Predictions of a model fitted to DFT

Within ML-r2SCAN, Rh4FeGa (space group C2/m) is found to have a universal anisotropy index A^U of 0.9.
Within ML-r2SCAN and r2SCAN+rVV10, ordered W0.75Mo0.25Se0.5S1.5 (space group P3m1) is found to have a maximum polar-mode LO frequency ωLO of 455 1/cm.
Within ML-r2SCAN, Ba12CuRu3O28 (space group P1) is found to have a ferromagnetic stabilization energy relative to the lowest competing magnetic order of 0 meV per magnetic atom.
Within ML-r2SCAN, Ag2AuZnSe4 (space group P4/m) is found to have a reflectance at a wavelength of 650 nm of 33 %.